Estimates, from a fitted model

Columns: ML-estimated Poisson's ratio; ML-estimated thermal conductivity k [W/m·K]; ML-estimated linear thermal expansion coefficient [10⁻⁶ K⁻¹]; ML-estimated bulk modulus [gigapascals]
AgPb2F9 = 0.33, 0.99, 21.7, 31
orthorhombic Ce4Si2S3 (space group Pnnm, No. 58) = 0.23, 1.53, 12.5, 71
SrSm2Bi2O7 = 0.28, 1.00, 10.9, 80
Lu3Ge2 = 0.21, 4.11, 11.5, 90
Y0.96Sr0.04CrO3 = 0.27, 4.25, 8.9, 200
CrSNi = 0.28, 2.87, 13.7, 110
Ti3Si0.49Ge0.51C2 = 0.20, 31.0, 9.3, 170
orthorhombic Y0.92Ca0.08CrO3 (space group Pnma, No. 62) = 0.27, 3.88, 9.0, 200
Fe2Ga0.5B0.5 = 0.28, 14.6, 11.8, 180
ZrAlCu2 = 0.32, 38.2, 13.5, 120
Ba0.92Ni4Sb3Sn9 = 0.28, 17.9, 14.1, 80
Ba0.92Ni4Sb7.23Sn4.77 = 0.27, 14.6, 13.5, 80
W2Ge = 0.32, 10.1, 7.2, 270
MnSiAl2 = 0.24, 16.8, 11.5, 130
TmP0.4As0.6O4 = 0.31, 6.7, 5.8, 150
MgB1.5C0.5 = 0.17, 21.1, 7.0, 150